Machine-learning estimates for materials that may not exist (not first-principles results):

Au12PbPd2Ca2Ba2 (No. 156)
functional: ML-HSE06 with spin-orbit coupling
predicted band gap: 0.00 eV

AlLa9Ge3S21 (No. 146)
functional: ML-HSE06
predicted band gap: 2.95 eV

Ba2PbO4 (No. 12)
functional: ML-HSE06
predicted band gap: 2.66 eV

ZnBiLaO4 (No. 129)
functional: ML-HSE06
predicted band gap: 1.33 eV

Zn2Li3SbO6 (No. 12)
functional: ML-HSE06
predicted band gap: 4.56 eV

Ba2SiAsPS (No. 4)
functional: ML-HSEsol
predicted band gap: 1.63 eV

Pd3Po2 (P21/m)
functional: ML-HSE06
predicted band gap: 0.00 eV

Pb2BaRb2Se2S2 (No. 12)
functional: ML-HSE06
predicted band gap: 1.88 eV

ZrCaLiKF8 (No. 82)
functional: ML-HSE06
predicted band gap: 8.73 eV

Hg21SnTe14Br7Cl9 (No. 15)
functional: ML-HSE06
predicted band gap: 1.64 eV

PrAsO4 (P1)
functional: ML-HSE06
remark: 4f levels left out
predicted band gap: 5.91 eV

Ba5O8S (No. 14)
functional: ML-HSE06
predicted band gap: 3.98 eV

Rb4As3 (No. 63)
functional: ML-G0W0 with spin-orbit coupling
predicted band gap: 0.78 eV

UBi2Cs2Se6 (No. 12)
functional: ML-HSE06
predicted band gap: 2.41 eV

Ba4Be3SeO4F12 (No. 81)
functional: ML-HSE06
predicted band gap: 7.23 eV

LiCr6Sb6I (Pmn21)
functional: ML-HSE06
predicted band gap: 0.00 eV

Sn3Ca2O8 (No. 1)
functional: ML-HSE06
predicted band gap: 4.01 eV

Bi4Gd2O9 (No. 5)
functional: ML-HSE06
predicted band gap: 2.75 eV

C18H24N2O10S2 (P-1)
functional: ML-HSE06
predicted band gap: 3.91 eV

CoNi2Se4 (No. 227)
functional: ML-HSE06
predicted band gap: 0.00 eV

NbCu2GdSr2O8 (No. 140)
functional: ML-HSE06
predicted band gap: 2.58 eV

ordered Y3FeTe1.5S0.5 (No. 12)
functional: ML-HSE06
predicted band gap: 0.00 eV

Sm3Tl2IrSe9 (P-1)
functional: ML-HSE06
remark: 4f levels left out
predicted band gap: 0.96 eV

BiSn2Nb (No. 12)
functional: ML-HSE06
predicted band gap: 0.00 eV

Lu7ScO12 (I212121)
functional: ML-HSE06
predicted band gap: 5.49 eV

beta-cadmium monouranate
functional: ML-HSE06
predicted band gap: 3.74 eV

Al3Cr (No. 145)
functional: ML-HSE06
predicted band gap: 0.00 eV

PuZn2S4 (No. 121)
functional: ML-evGW0
predicted band gap: 1.57 eV

Co3FeLi4H12 (No. 221)
functional: ML-HSE06
predicted band gap: 0.00 eV

K2Ge3 (Fddd)
functional: ML-HSE06
predicted band gap: 1.17 eV

ordered CsTa0.4Nb0.6O2F2 (No. 7)
functional: ML-HSE06
predicted band gap: 4.11 eV

Ta6BeMg2O11 (No. 156)
functional: ML-HSE06
predicted band gap: 1.38 eV